We used a machine-learned model to estimate what the named method would give for every value below; these are not calculations or measurements. Some random noise has been added.

Evaluating the pair binding energy (energy of the isolated neutral defects minus that of the neutral pair) for a complex of the In-on-Al substitution and the Nb_i defect at nearest-neighbour separation in wurtzite AlN with ML-predicted HSE06 gives 1.2 eV.
Going by ML-predicted HSE06, the binding energy (drop in energy from two distant neutral defects to one neutral pair) for a single Ti adatom and a single C atom replacing S on neighbouring sites in monolayer MoS2 should be about 3.5 eV.
Evaluating the binding energy (separated minus paired, all defects neutral) for a defect pair in ZnSe with a single Fe interstitial next to In substituting for Zn with ML-predicted HSE06 gives 0.4 eV.
Within the ML-predicted HSE06 approximation, the pair binding energy for a complex of the H-on-O substitution and an interstitial Zr atom at nearest-neighbour separation in Ga2O3 (C2/m) (remark: all defects neutral) takes the value about 0.5 eV.
Here the pairwise binding energy for the Ag-on-Be substitution paired with interstitial Hf at nearest-neighbour distance in wurtzite BeO (remark: all defects neutral) is given by ML-predicted HSE06 as 8.1 eV.
Turning to Mg substituting for Te adjacent to an adsorbed C atom in monolayer MoTe2, the ML-predicted HSE06 pair stabilization energy (energy saved by combining two neutral defects into a neutral complex) amounts to 2.28 eV.
According to ML-predicted HSE06, the defect binding energy (pair and separate parts all uncharged, positive means bound) for a defect pair in zinc-blende BAs with the C_B substitutional defect next to N at a site normally held by As equals 1.33 eV.
The table lists the ML-predicted HSE06 neutral-state binding energy for Sb substituting for La in the first coordination shell of substitutional Y on the La site in LaAlO3 (R-3c) as about 0.6 eV.
Q: What is the ML-predicted HSE06 pair binding energy for the first-neighbour pair formed by the Hf-on-In substitution and one Nb atom in an interstitial position in InP (remark: all defects neutral)? A: 0.98 eV.
The ML-predicted HSE06 pair binding energy for 4H-SiC containing H substituting for C and the C interstitial as nearest neighbours (remark: all defects neutral) is 5.2 eV.
Q: What is the ML-predicted HSE06 neutral-state binding energy for substitutional Mn on the Mo site directly beside an added Pd atom on top of the layer in monolayer MoSe2? A: 1.2 eV.
Note that the ML-predicted HSE06 pair binding energy for a pair of adjacent defects in C (Fd-3m) comprising Ti at an interstitial site and substitutional Li on the C site (remark: all defects neutral) is 10.8 eV.
With ML-predicted HSE06, the neutral complex binding energy for the 1NN complex of an extra Au atom on the monolayer with Ti at a site normally held by Mo in monolayer MoSe2 is 1.1 eV.
Entry for the O monovacancy immediately neighbouring Hf substituting for Sn in rutile SnO2: ML-predicted HSE06 binding energy (drop in energy from two distant neutral defects to one neutral pair) = 0.16 eV.
Checked the ML-predicted HSE06 neutral-pair binding energy for the centre in zinc-blende AlAs resulting from the capture of an interstitial S atom by an empty Al lattice site and got 2.89 eV.
What does ML-predicted HSE06 give for the pairing energy (isolated neutral defects minus neutral pair, positive if bound) of Ge substituting for Si paired with a vacancy left by a missing Si atom at nearest-neighbour distance in HfSiO4 (I41/amd)? -0.98 eV.
